Values estimated by a neural network for known or invented materials (not simulated directly).

V2InBi3Mo2I2O22 (space group C2/m) was studied in ML-DFT-HSE06, where its electronic permittivity equals 4.67.
FeNbO2F4 (space group Pc) was studied in ML-r2SCAN+U and PBEsol+U, where its electronic permittivity equals 3.83.
Within ML-DFT-r2SCAN, Sr4Ga2Bi2Se5S5 (space group P-1) is found to have an electronic permittivity of 6.94.
Li2MnV2O7 (space group P-421m) was studied in ML-DFT-HSE06, where its electronic permittivity equals 3.13.